# Properties predicted by machine learning for possibly hypothetical materials (not first-principles results)

NbRu₆Al₅(110) surface [#65] | ML-RPBE | RPBE-calculated adsorption energy E_ads for OH: -0.56 eV
FeAl₂O₄(110) surface [#74] | ML-r2SCAN+U+rVV10 | ionization energy: 4.45 eV
InGaAs (93.75% In)/AlGaAs (87.5% Al) heterojunction, (001) orientation, at the in-plane lattice constant of AlAs₀.₂₅Sb₀.₇₅ | ML-HSE06+SOC (remark: this method failed a lab check) | CBO (second layer relative to the first layer): 0.83 eV
Ba₂Au₃Ga₄Pt [#115], Ga–Pt antisite pair, charge: 0 | ML-DFT-r2SCAN | close anti-site pair energy: 0.11 eV
1L SnS₂ in contact with Ni(110) | ML-r2SCAN+rVV10 with HSE06 band edges (remark: this method failed a lab check) | n-type barrier height: 0.59 eV
rock-salt KI | ML-DFT-HSE06 | ion-clamped dielectric constant: 2.77
LaCoAu4 [Pmma] | ML-DFT-r2SCAN | intrinsic resistivity at 300 K: 49 μΩ cm
BaMn₂TiSi₂O₁₀ [#11] | ML-r2SCAN+U | shear elastic modulus: 54 GPa